Rough figures, taken from calculations and perturbed at random

Crystal  Symmetry  Case  Functional  Migration barrier (in all three dimensions) [eV]
cubic BN  -  Cl interstitial carrying total charge +1  approximate r2SCAN  2.65
Sc2O3  Ia-3  N migration by the interstitial mechanism, bixbyite, charge +3  approximate r2SCAN  0.5